| Compound | Space group | System | Theory | Median phonon scattering time for heat-carrying modes [ps] |
|---|---|---|---|---|
| Tl2Cs3F9 | P63/mmc, No. 194 | at 300 K | ML-r2SCAN+U | 4.5 |
| double perovskite ZnCa2TeO6 | - | at 300 K | ML-r²SCAN | 5.6 |